Estimated by a model fitted to DFT

Task: estimate the ML-predicted HSE06 hybrid DFT result for the Ca–As complex (Ca_Zn–As_O) in zinc oxide (remark: shallow levels aren't counted).
Answer: transition level above valence band (0/-1) 1.77 eV

Task: estimate the ML-estimated HSE06 hybrid DFT result for Ti on Zn's site next to interstitial Ni in ZnTe (F-43m).
Answer: binding energy (positive if they attract) (Ti_Zn(0) + Ni_i(0) → Ti_Zn–Ni_i(0)) 0.27 eV

Task: estimate the surrogate HSE06 hybrid DFT result for the vacancy–N complex (Va_N–N_O) in sinoite (disilicon dinitride oxide).
Answer: binding energy (positive if they attract) (Fermi level at the conduction band's bottom) -0.75 eV

Task: estimate the ML-estimated HSE06 hybrid DFT result for the Ni–Ga complex (Niᵢ–Gaᵢ) in gallium nitride (remark: shallow levels aren't counted).
Answer: transition level above valence band (+1/0) 3.11 eV

Q: What does estimated HSE06 hybrid DFT give for the In–Ag complex (In_Hf–Ag_Hf) in monoclinic hafnia?
A: The binding energy (positive if they attract) (between neutral defects) is 0.82 eV.

Task: estimate the estimated HSE06 hybrid DFT result for the Pd–K complex (Pd_C–K_C) in carbon (No. 227).
Answer: binding energy (positive if they attract) (K_C(-1) + Pd_C(0) → K_C–Pd_C(-1)) 6.19 eV

Task: estimate the ML-predicted HSE06 hybrid DFT result for the Li–C complex (Li_Al–C_O) in theta-aluminum oxide (remark: shallow levels aren't counted).
Answer: transition level above valence band (+2/0) 2.62 eV

Q: What does ML-estimated HSE06 hybrid DFT give for the Ga–O complex (Gaᵢ–O_Ga) in IGZO (No. 10) (ordered alloy)?
A: The binding energy (positive if they attract) (Fermi level at the conduction band's bottom) is 3.8 eV.